Task: estimate the ML-r2SCAN, averaged at 300 K, over all directions result for orthorhombic Ga2SrTeS3 (No. 70).
Answer: mean hole mass 0.80 mₑ

Task: estimate the ML-DFT (r2SCAN) result for triclinic Sn2GaIn2V2Se11 (No. 2).
Answer: bulk modulus 27.8 GPa

Task: estimate the ML model of a dielectric-dependent hybrid + spin-orbit coupling result for β-Ga0.5Al1.5O3/β-AlGa0.75In0.25O3, strained to β-Al1.25In0.25Ga0.5O3 (001) (remark: this method failed a lab check).
Answer: hole barrier from the first layer into the second -0.18 eV

Task: estimate the ML-r2SCAN+rVV10 result for amorphous Si80La20 oxynitride with 64% N (remark: a learned potential made the glass).
Answer: formation energy -1.89 eV/atom

Task: estimate the ML-RPBE result for the (110) surface of Dy3Fe11B4 (P4).
Answer: adsorption energy of N by RPBE -1.74 eV

Task: estimate the ML-DFT (r2SCAN) result for a tetragonal InTh2(101) slab (No. 140).
Answer: work function 3.29 eV

Task: estimate the ML-r2SCAN+rVV10 with HSE06 band edges result for Rh (111) bonded to NaCl (110).
Answer: electron barrier 2.81 eV

Q: What does ML-r2SCAN with HSE06 band edges give for P on C's site in MgGa2C2 (Cmce) (in the growth that favours it most) (remark: further charges may be stable)?
A: The formation energy with Fermi level in mid gap is 1.87 eV.

Q: What does ML-r2SCAN+rVV10 give for orthorhombic Ca2Ba2S3O (No. 58)?
A: The bulk modulus is 55 GPa.

Q: What does ML-DFT (r2SCAN) give for amorphous SiO2/HfO2 with a mixed-oxide dipole layer (50% Sc, 50% C) (remark: a learned potential made the glass; this method failed a lab check; the HfO2 is largely crystalline)?
A: The threshold shift is -0.289 V.

Q: What does ML-r2SCAN+rVV10 give for 1L-phosphorene on a Bi (0001) electrode?
A: The unrelaxed work of separation is 0.36 J/m².

Q: What does ML-r2SCAN+rVV10 with HSE06 band edges give for Pm-3m ZrRh3 (100)/Pnma BaH2 (100) (remark: this method failed a lab check)?
A: The electron barrier is 1.27 eV.